Within ML-r2SCAN meta-GGA, orthorhombic Sc3Rh2Si3 in Cmcm, no. 63 is found to have a plasma energy ħω_p of 2.7 eV.
Within ML-r2SCAN meta-GGA, monoclinic Hf2IrHg in Pm, no. 6 is found to have a plasma energy ħω_p of 3.4 eV.
monoclinic LaCu5Si in P2_1/c, no. 14 was studied in ML-r2SCAN meta-GGA, where its plasma energy ħω_p equals 3.6 eV.
tetragonal Mg3Ru2O7 in I4/mmm, no. 139 was studied in ML-r2SCAN meta-GGA, where its plasma energy ħω_p equals 2.8 eV.
orthorhombic Y11Ni4In9 in Cmmm, no. 65 was studied in ML-r2SCAN meta-GGA, where its plasma energy ħω_p equals 2.7 eV.
Within ML-r2SCAN meta-GGA, YSc2Pd9 in P4/mmm is found to have a plasma energy ħω_p of 4.2 eV.
trigonal Zr9SiTe15 in P3m1, no. 156 was studied in ML-r2SCAN meta-GGA, where its plasma energy ħω_p equals 1.8 eV.
Within ML-r2SCAN meta-GGA, rhombohedral Sc2Ni2Zn15 in R-3m, no. 166 is found to have a plasma energy ħω_p of 3.9 eV.
Within ML-r2SCAN meta-GGA, orthorhombic ScPd7 in Cmmm, no. 65 is found to have a plasma energy ħω_p of 4.6 eV.
MnRhPt6 in Fm-3m was studied in ML-r2SCAN meta-GGA, where its plasma energy ħω_p equals 5.6 eV.
Within ML-r2SCAN meta-GGA, SrY5 in Amm2 is found to have a plasma energy ħω_p of 1.7 eV.
orthorhombic Mg5Cu2Pt in Pbam, no. 55 was studied in ML-r2SCAN meta-GGA, where its plasma energy ħω_p equals 6.0 eV.